At the ML-r²SCAN level, Pt₂Fe₃ZnAl₄Y₄ in Pm, #6 shows a reflectance (550 nm) of 52.7 %.
At the ML-r²SCAN level, Au₄Y₄Ca₃ in Immm, #71 shows an elastic constant (C13) of 43 GPa.
According to ML-r²SCAN, LaF₃ in Cmcm, #63 (evaluated at temperature T = 300 K) has a tunnelling percent of conductivity of 14.9.
According to ML-r2SCAN+rVV10, Ge6H5C3N3 in P-1 has an elastic constant (C13) of 10 GPa.
At the ML-r²SCAN level, MnTi₄ in I4/m, #87 shows a permittivity at 633 nm (ε1) of 7.2.
According to ML-r²SCAN, Cr₂WTi in Fm3̄m, #225 has a permittivity at 633 nm (ε2) of 27.1.
At the ML-r2SCAN+SOC level, Y₂Br₃ in C2/m, #12 shows a conduction spin splitting of 0.0 meV.
At the ML-r2SCAN+rVV10 level, CaRb₂I₂Br₂ in I4/mmm, #139 shows a Debye temperature of the mean phonon frequency of 164 K.
According to ML-r2SCAN+rVV10 shifted to the HSE06 gap, K2ZnMgAs2 in P-4m2 has a refractive index at 589 nm (across c) of 3.16.
At the ML-r²SCAN level, Mn₂CsSe₄ in P2/m, #10 shows a magnetisation of 0.435 T.
According to ML-r²SCAN, MgIrLa in P6̄2m, #189 has an interband ε2 (1.25 eV) of 32.2.
According to ML-r2SCAN+rVV10 and r2SCAN, AlInCdS₄ in P1, #1 has a mean longitudinal polar phonon of 33.5 meV.